# Values estimated by a neural network for real and hypothetical materials

| Crystal | Symmetry | Functional | Reflectance at the dip [%] |
|---|---|---|---|
| Cu2SbTe4 | I-42m, #121 | ML-DFT (r2SCAN) | 29.2 |
| YMg7TaFe8B7Ir14 | P1, #1 | ML-DFT (r2SCAN) | 47.6 |